amorphous antimony-phosphorus-tellurium-sulfur (62 at.% Sb, 18 at.% P, 15 at.% Te and 5 at.% S) by ML-r²SCAN with HSE06's shift (remark: a learned potential made the glass; this method failed a lab check) → estimated E_Tauc 0.27 eV
amorphous tantalum-germanium-arsenic (18 at.% Ta, 38 at.% Ge and 44 at.% As) by ML-r²SCAN with HSE06's shift (remark: a learned potential made the glass; this method failed a lab check) → estimated E_Tauc 1.16 eV
amorphous Zr54Si46 oxide by ML-r²SCAN with HSE06's shift (remark: a learned potential made the glass; this method failed a lab check) → estimated E_Tauc 5.49 eV
amorphous silicon-tellurium-sulfur (12 at.% Si, 38 at.% Te and 50 at.% S) by ML-r²SCAN with HSE06's shift (remark: a learned potential made the glass; this method failed a lab check) → estimated E_Tauc 0.86 eV